Learned estimates of DFT results for known or invented materials.

According to ML-r2SCAN+rVV10 with HSE06 band edges, the ferroelectric orthorhombic zirconia(100)/barium zincate (01-12) heterojunction has a valence band offset ΔE_v (positive if lower in BaZnO2) of -1.1 eV.

According to ML-r2SCAN+rVV10 with HSE06 band edges, the GST124(0001)/strontium pyrotantalate (010) heterojunction has a valence band offset ΔE_v (positive if lower in Sr2Ta2O7) of 2.7 eV.

At the ML-r2SCAN+rVV10 with HSE06 band edges level, the phosphorus(010)/palladium(II) fluoride (110) (P42/mnm) heterojunction shows a valence band offset ΔE_v (positive if lower in PdF2) of 1.7 eV.

At the ML-r2SCAN+rVV10 with HSE06 band edges level, the magnesium silicon nitride (010)/strontium carbonate (101) heterojunction, lattice match 3 shows a valence band offset ΔE_v (positive if lower in SrCO3) of 1.8 eV.

According to ML-r2SCAN+rVV10 with HSE06 band edges, the rubidium selenide (111)/magnesium aluminate (111) heterojunction has a valence band offset ΔE_v (positive if lower in MgAl2O4) of 1.4 eV.

According to ML-r2SCAN+rVV10 with HSE06 band edges, Fm-3m MgSe(100) on Ibam SiSe2(100), fit 2 has a valence band offset ΔE_v (positive if lower in SiSe2) of 1.1 eV.

According to ML-r2SCAN+rVV10 with HSE06 band edges, the calcium molybdate (001)/indium monoselenide (0001) (P-6m2) heterojunction has a valence band offset ΔE_v (positive if lower in InSe) of -2.8 eV.

According to ML-r2SCAN+rVV10 with HSE06 band edges, the Cu2CdSiTe4(001)/Ba2PCl(10-14) heterojunction has a valence band offset ΔE_v (positive if lower in Ba2PCl) of 0.1 eV.

At the ML-r2SCAN+rVV10 with HSE06 band edges level, the cubic zirconia(111)/barium stannate (100) heterojunction shows a valence band offset ΔE_v (positive if lower in BaSnO3) of -0.2 eV.

According to ML-r2SCAN+rVV10 with HSE06 band edges, R-3m Sb2Te3(0001) on Fd-3m Ge(111) has a valence band offset ΔE_v (positive if lower in Ge) of -0.2 eV.

According to ML-r2SCAN+rVV10 with HSE06 band edges, P42/nmc Zn3P2(100) on Pnma BaH2(001), fit 2 has a valence band offset ΔE_v (positive if lower in BaH2) of 2.2 eV.

At the ML-r2SCAN+rVV10 with HSE06 band edges level, the InGaO3(11-20)/copper indium diselenide (110) heterojunction shows a valence band offset ΔE_v (positive if lower in CuInSe2) of -2.4 eV.